Surrogate-model predictions

{"formula": "Cu(111) on a SrGd2O4(100) substrate", "xc": "ML-r2SCAN+rVV10", "remark": "this method failed a lab check: work of separation", "work per unit area to separate the interface into two free surfaces [J/m2]": 0.65}
{"formula": "RuO2(101) on an In(101) substrate", "xc": "ML-r2SCAN+rVV10", "work per unit area to separate the interface into two free surfaces [J/m2]": 1.48}
{"formula": "Mg3Sb2(10-11) on a CaMg2Sb2(0001) substrate", "xc": "ML-r2SCAN+rVV10", "work per unit area to separate the interface into two free surfaces [J/m2]": 0.99}
{"formula": "Mo2C(110) (ζ-Fe2N structure)–Be(0001) interface", "xc": "ML-r2SCAN+rVV10", "remark": "this method has passed no lab check, and failed one on pairs that react", "reversible work per unit area to separate the interface into two free surfaces [J/m2]": 3.89}
{"formula": "Hf(0001) on Li3PO4(010) (lithiophosphate structure)", "xc": "ML-r2SCAN+rVV10", "remark": "this method failed a lab check: a work of adhesion's change between two substrates", "reversible work per unit area to separate the interface into two free surfaces [J/m2]": 0.84}
{"formula": "P42/mnm TaO2(101) on Fm-3m Th(110)", "xc": "ML-r2SCAN+rVV10", "work per unit area to separate the interface into two free surfaces [J/m2]": 2.03}
{"formula": "TiSb2(112) on a Ni2Si(001) substrate", "xc": "ML-r2SCAN+rVV10", "work per unit area to separate the interface into two free surfaces [J/m2]": 2.36}
{"formula": "Ni2Ge(001) on a Ti5Al2C3(0001) substrate", "xc": "ML-r2SCAN+rVV10", "work per unit area to separate the interface into two free surfaces [J/m2]": 4.78}
{"formula": "PtSi(100) on a Na2PtO2(011) substrate", "xc": "ML-r2SCAN+rVV10", "remark": "this method failed a lab check: work of separation", "work per unit area to separate the interface into two free surfaces [J/m2]": 1.23}
{"formula": "TiAl(110) on a FeAl3Si2(001) substrate", "xc": "ML-r2SCAN+rVV10", "work per unit area to separate the interface into two free surfaces [J/m2]": 2.84}
{"formula": "MoGe2(001) on a Sr(10-10) substrate", "xc": "ML-r2SCAN+rVV10", "work per unit area to separate the interface into two free surfaces [J/m2]": 2.3}
{"formula": "P-3m1 MgAl2C2(10-11) on P63mc CdSe(10-10)", "xc": "ML-r2SCAN+rVV10", "work per unit area to separate the interface into two free surfaces [J/m2]": 0.67}
{"formula": "Pm-3m Sr3BiN(100) on Pbcn Rh2O3(100)", "xc": "ML-r2SCAN+rVV10", "work per unit area to separate the interface into two free surfaces [J/m2]": 1.89}
{"formula": "Zr2InN(0001) on an YPd3(100) substrate", "xc": "ML-r2SCAN+rVV10", "work per unit area to separate the interface into two free surfaces [J/m2]": 4.7}
{"formula": "Y2C(0001) on an In(101) substrate", "xc": "ML-r2SCAN+rVV10", "work per unit area to separate the interface into two free surfaces [J/m2]": 2.2}
{"formula": "RbSmS2(10-11) on a RbErS2(10-11) substrate", "xc": "ML-r2SCAN+rVV10", "work per unit area to separate the interface into two free surfaces [J/m2]": 1.07}